Output of a DFT surrogate for possibly hypothetical materials (not simulated directly)

* Cs2AgAlCl6 [Fm-3m]: ML-r2SCAN+rVV10 effective mass of electrons 0.4 m0
* SrVO3Cl [Pnma]: ML-r²SCAN (remark: without LO-TO splitting) maximum zone-center phonon frequency (no LO-TO splitting) 983 1/cm
* ZnGaAsS [Pmn2_1], arsenic self-interstitial: ML-r2SCAN+rVV10 with HSE06 band edges (remark: further charges may be stable) transition level ε(0/+) measured from the VBM 0.8 eV
* Sc3TiN4 [Pm-3m], (211) surface plane: ML-r²SCAN work function φ 2.7 eV
* amorphous Zr0.6Ta0.4O2.2 on In2AsP: ML-r2SCAN with hybrid band edges (remark: a learned potential made the glass; this method failed a lab check) conduction band discontinuity (barrier for electrons) 2.4 eV
* Cd in Ni at 600 K: ML-r²SCAN grain boundary segregation free energy -0.7 eV
* Nd8Mg7Ge12N7 [P6_3/mmc]: ML-r²SCAN formation energy -0.9 eV per atom
* a-LaO1.29N0.14 deposited on monolayer MoTe2: ML-r2SCAN with hybrid band edges (remark: a learned potential made the glass; this method failed a lab check) conduction band discontinuity (barrier for electrons) 2.6 eV
* In on InP(001): ML-r²SCAN interfacial energy 0.4 J m-2
* Ti2PdIr2CuGa2 [P-4m2]: ML-r²SCAN formation energy -0.7 eV per atom
* Zn2OS [Pmc2_1], (110) surface plane, from the bulk band edges: ML-HSE06 E_vac − E_VBM 6.8 eV
* TaB contact to Si(100): ML-r2SCAN with HSE06 band edges (remark: this method failed a lab check) φ_Bn 0.5 eV